Estimated by a model fitted to DFT

1. zinc-blende SiGe (F-43m), complex of F at a site normally held by Ge and Mg occupying one Si site at nearest-neighbour separation, an ordered alloy: ML-estimated HSE06 (remark: shallow levels aren't counted) depth of the 0/-1 level below the CBM 0.43 eV
2. zinc-blende GaAs, W in interstitial configuration in charge state +1: ML-predicted r2SCAN migration energy 1.13 eV
3. monoclinic HfO2 (P2_1/c), complex formed by a Ni interstitial defect and a vanadium interstitial defect: ML-predicted HSE06 (remark: shallow levels aren't counted) (2+/+) thermodynamic transition level above the valence band edge 3.09 eV
4. wurtzite GaN, W occupying one Ga site paired with the Be-on-Ga substitution at nearest-neighbour distance: ML-estimated HSE06 binding energy of the complex formed via Be_Ga(-1) + W_Ga(+3) → Be_Ga–W_Ga(+2) 1.47 eV
5. GaP (F-43m), Sn migration by the interstitial mechanism, zinc-blende, charge +2: ML-HSE06 hopping barrier for long-range diffusion 1.38 eV
6. diamond, F on C's site next to a vacancy of C: ML-predicted HSE06 (remark: shallow levels aren't counted) CBM-referenced depth of ε(0/-1) 2.05 eV
7. diamond cubic Si (Fd-3m), Bi on Si's site next to Mg on Si's site: estimated HSE06 binding energy (positive if they attract) (Bi_Si(+1) + Mg_Si(-1) → Bi_Si–Mg_Si(0)) 1.05 eV
8. LiTaO3 (R3c), vanadium migration by the interstitial mechanism, rhombohedral, charge +3: ML-r2SCAN migration barrier 2.25 eV
9. diamond-cubic Ge, single Ni interstitial paired with interstitial H at nearest-neighbour distance: ML-HSE06 E_B (neutral) 0.47 eV
10. rock-salt MgO, aluminum at a magnesium site next to titanium on the magnesium site: ML-predicted HSE06 (remark: shallow levels aren't counted) +1/0 charge-state transition energy above the VBM 6.47 eV
11. 4H-SiC, C substituting for Si as a nearest neighbour of one Mn atom in an interstitial position: ML-HSE06 stabilization energy of the pair in C_Si(0) + Mn_i(+1) → C_Si–Mn_i(+1) 1.92 eV
12. crystalline InGaZnO4, with Ga and Zn ordered in rows, Zr_Zn substitution beside a silicon atom occupying a zinc site: estimated HSE06 binding energy for all-neutral constituents -0.68 eV
13. sinoite (Si2N2O), oxygen on the nitrogen site next to interstitial nickel: surrogate HSE06 binding energy with pair and constituents neutral 1.11 eV
14. bixbyite In2O3, Co at an interstitial site and W at a site normally held by In on neighbouring sites: estimated HSE06 Fermi-level-dependent binding energy at mid-gap -1.92 eV
15. β-Ga2O3, Ba on Ga's site next to interstitial O: ML-predicted HSE06 (remark: shallow levels aren't counted) thermodynamic charge transition level (+1/0) from the valence band 1.09 eV
16. α-Al2O3, complex of an extra, interstitial C atom and a Ni interstitial: ML-estimated HSE06 complex binding energy for total charge +6 -2.65 eV
17. In0.5Ga0.5As, with In and Ga in alternate (001) planes (the real alloy is mostly random), La-on-Ga substitution adjacent to F at an interstitial site: ML-HSE06 E_B (neutral) 0.44 eV
18. cubic BN, C on N's site next to Ti on B's site: ML-predicted HSE06 binding energy, neutral complex from neutral partners 3.87 eV
19. cubic Sc2O3 (Ia-3), Fe on Sc's site next to Nb on Sc's site: surrogate HSE06 energy released by the reaction Fe_Sc(0) + Nb_Sc(+2) → Fe_Sc–Nb_Sc(+2) 0.16 eV
20. 2H-MoS2 (P63/mmc), Cu on Mo's site next to interstitial Be: ML-predicted HSE06 Fermi-level-dependent binding energy at the conduction band's bottom 2.31 eV
21. monoclinic ZrO2, Fe_Zr-Si_Zr pair: surrogate HSE06 binding energy (positive if they attract) (Fermi level at mid-gap) 0.28 eV
22. zinc-blende ZnTe, Ag_Zn-Be_Zn pair: ML-estimated HSE06 energy lowering upon pairing, Ag_Zn(-1) + Be_Zn(0) → Ag_Zn–Be_Zn(-1) 0.09 eV
23. CoSi2 (Fm-3m), Na hopping via vacancies, fluorite-type, on Si's site, paired with a vacancy of Si: ML-r2SCAN migration barrier 2.19 eV
24. α-quartz SiO2, selenium in place of one oxygen atom beside an aluminum atom occupying a silicon site: ML-predicted HSE06 E_B (neutral) 2.06 eV